Estimates from a network trained on simulations for real and hypothetical materials (not calculations)

Within ML-r2SCAN+U, cubic SiNi6Ge2O12 (Fd-3m, cubic) is found to have a hole mass of 4 m_e.